# Machine-learning estimates

Calculations on Nb2VCo3 (P63/mmc) with ML-DFT-r2SCAN yield a density of states at the Fermi level of 1.0 per eV per atom.

Calculations on YSc2Se3S (P21/m) with ML-r2SCAN+rVV10 yield a density of states at the Fermi level of 0.33 per eV per atom.